Estimates from a network trained on simulations for known or invented materials (not calculations)

B2 O6 Rh1 Y1 (space group R-3) / ML-DFT (r2SCAN) / estimated E_gap 2.29 eV
Te (tellurium) (space group R-3), substitutional As (AsTe) / ML-hybrid DFT (HSE06) (remark: further charges may be stable) / trap level Et − Ev (0/-1) 0.00 eV
CuZn (110)/CaZrO3 (001) / ML-r2SCAN+rVV10 with HSE06 band edges / electron injection barrier 1.93 eV
Li6Ac2AgBO8 (space group Pmmn) / ML-DFT (r2SCAN) / static dielectric constant κ 16.0
Na2 S4 Tl2 U1 (space group C2/m) / ML-DFT (r2SCAN) / conduction-band effective mass 5.1 m_e
Ni6Yb2O9 (space group R-3), (0001) surface / ML-DFT (r2SCAN) / surface energy γ 1.14 J/m^2
Hg0.3125Zn0.375Cd0.3125Se/Si heterojunction, pseudomorphic on Ge(110) / ML-HSE06 + spin-orbit coupling (remark: this method failed a lab check) / CBO (second layer − the first layer) 0.37 eV
amorphous ITZO (Sn:In:Zn = 35:34:31) / ML-DFT (r2SCAN) (remark: a learned potential made the glass) / static k value 15.3
amorphous Si45Mg38Al17 oxide / an ML model of a learned potential / density 2.59 g cm⁻³
Cu6 Ga1 O8(210) (space group Fm-3m) / ML-DFT (r2SCAN) / surface energy γ 0.96 J/m^2
Nb3Sn/SiGe (001) Schottky contact / ML-r2SCAN with HSE06 band edges (remark: this method failed a lab check) / electron injection barrier 0.55 eV
Ag1 Au1 Bi1 Sr1 (space group Pm) / ML-DFT (r2SCAN) / plasma frequency ωp 3.79 eV
Ca3 In3 Ir2 Mn4 Zn9 (space group Cmce) / ML-DFT (r2SCAN) / E_form -0.29 eV per atom
Ca1 Ir1 O6 Sn1 (space group C2/m) / ML-DFT (r2SCAN) / shear modulus 46.6 GPa
amorphous Nb-Zr-O (cation ratio Nb:Zr = 92:8) / ML-r2SCAN+rVV10 (remark: a learned potential made the glass) / formation energy per atom -2.90 eV per atom
Zr2AlN (space group P63/mmc), (10-10) surface / ML-DFT (r2SCAN) / Ead of F using r²SCAN -2.58 eV
Hf1 Mg1 O6 Te1 (space group P-31c) / ML-r2SCAN, quasi-harmonic to first order / mean linear thermal expansion coefficient at room temperature from r2SCAN 8.5 10⁻⁶/K
As1 Y3 (space group Pm-3m) / ML-r2SCAN+rVV10 / shear modulus 35.7 GPa
Si0.90625Ge0.09375/Si on Si0.75Ge0.25(001) / ML-HSE06 + spin-orbit coupling (remark: this method failed a lab check) / VBO (first layer − the second layer) 0.05 eV
Ga1 Nb2 Zn3(102) (space group Fmmm) / ML-DFT (r2SCAN) / WF 4.41 eV
Hf15 Lu16 N1 O55 P1 (space group Pm) / ML-hybrid DFT (HSE06) / estimated E_gap 5.31 eV
N1 Sc1 Ti2 (space group Cmmm), Ti–Sc antisite pair, charge: 0 / ML-DFT (r2SCAN) / total energy change on exchanging the positions of two nearby atoms 0.57 eV
I41/a SrMoO4(001) on Pn-3m SiC2N4(100) / ML-r2SCAN+rVV10 with HSE06 band edges / VBO (film − the substrate) -1.47 eV
NbON (niobium(V) oxynitride) (space group P21/c), W at the Nb position (WNb) / ML-r2SCAN with HSE06 band edges (remark: further charges may be stable) / trap level Et − Ev (+1/0) 2.49 eV